ML estimates for known or invented materials (not simulated directly).

At the ML-DFT (r2SCAN) level, HfZnSn2 (space group P4/nmm, tetragonal) shows a bulk elastic modulus of 90 GPa.

According to ML-r2SCAN+rVV10 with HSE06 band edges, the cubic PbTiO$_{3}$(100)/hexagonal AcBr$_{3}$(10$\bar{1}$0) interface has a valence band offset ΔE$_{v}$ (positive if lower in AcBr$_{3}$) of 0.70 eV.

At the ML-r2SCAN+rVV10 level, cubic MoZr$_{3}$ (space group Pm$\bar{3}$m, cubic) shows a shear modulus of 27.5 GPa.

According to ML-DFT (r2SCAN), monoclinic Nb$_{2}$S$_{5}$ (space group C2/c, monoclinic) has an average linear thermal expansivity at T = 300 K of 10.7 ppm/°C.